Calculated results with some random noise added

approximate HSE06 run on m-O2Zr, defect pair of aluminum at the zirconium position and germanium at the zirconium position (remark: the host may rearrange around Al_Zr–Ge_Zr(+1); the host may rearrange around Al_Zr–Ge_Zr(+2)) finished: transition level above valence band (+2/+1) = 0.29 eV
approximate HSE06 run on monoclinic Ga2O3, defect pair of iron at the gallium position and nitrogen at the oxygen position finished: binding energy (positive if they attract) (Fermi level at the conduction band's bottom) = -0.74 eV
approximate r2SCAN run on Si, interstitial vanadium diffusion, 2+ charge state, unpaired electrons: 3 finished: migration barrier (in all three dimensions) = 1.56 eV
approximate HSE06 run on HfO2 [Pca21, orthorhombic], defect pair of zirconium at the hafnium position and the oxygen vacancy finished: binding energy (positive if they attract) (between neutral defects) = 0.25 eV
approximate HSE06 run on InP, defect pair of carbon at the phosphorus position and the indium vacancy (remark: C_P–v_In can rearrange into a lower defect; v_In can rearrange into a lower defect) finished: binding energy (positive if they attract) (Fermi level at the conduction band's bottom) = -0.61 eV
approximate r2SCAN run on WSe2 [P63/mmc], Co migration by the interstitial mechanism, bulk 2H, charge 0, unpaired electrons: 1 (remark: At the lowest form or the saddle a carrier is only weakly bound, and spreads over much of the supercell) finished: migration barrier (within the (0 0 1) plane) = 0.9 eV
approximate HSE06 run on TeZn, diffusion of tellurium-site selenium via tellurium vacancies, neutral charge state finished: migration barrier (in all three dimensions) = 1.89 eV
approximate HSE06 run on OZn, defect pair of nitrogen at the oxygen position and a zinc self-interstitial finished: binding energy (positive if they attract) (N_O(0) + Zn_i(+2) → N_O–Zn_i(+2)) = 0.23 eV
approximate HSE06 run on Si2N2O [Cmc21], F on O's site next to a vacancy of N (remark: F_O–v_N(0) can rearrange into a lower defect; F_O–v_N can rearrange into a lower defect; the host may rearrange around F_O(0); v_N(0) can rearrange into a lower defect; v_N can rearrange into a lower defect) finished: binding energy (positive if they attract) (between neutral defects) = 2.8 eV
approximate HSE06 run on MgO, diffusion of magnesium-site indium via magnesium vacancies, 1- charge state finished: migration barrier (in all three dimensions) = 1.84 eV
approximate HSE06 run on InGaZnO4 [P2/m], Li on Zn's site next to Si on Ga's site, an ordered alloy finished: binding energy (positive if they attract) (between neutral defects) = 2.95 eV
approximate HSE06 run on alpha-quartz SiO2 [P3221], Mg on Si's site next to a vacancy of O finished: transition level above valence band (0/-1) = 5.69 eV
approximate HSE06 run on wurtzite GaN [P63mc], Sc on Ga's site next to interstitial Ga (remark: Sc_Ga–Ga_i(+3) has rearranged away from the named sites) finished: binding energy (positive if they attract) (Sc_Ga(0) + Ga_i(+3) → Sc_Ga–Ga_i(+3)) = 1.56 eV
approximate HSE06 run on β-N4Si3, nitrogen vacancy finished: transition level above valence band (+3/+1) = 0.53 eV
approximate HSE06 run on rhombohedral AlLaO3, defect pair of magnesium at the aluminum position and a hydrogen interstitial finished: binding energy (positive if they attract) (Fermi level at mid-gap) = 0.68 eV
approximate HSE06 run on theta-Al2O3, defect pair of silicon at the aluminum position and the oxygen vacancy (remark: Si_Al–v_O(+3) has rearranged away from the named sites) finished: binding energy (positive if they attract) (Si_Al(+1) + v_O(+2) → Si_Al–v_O(+3)) = -0.88 eV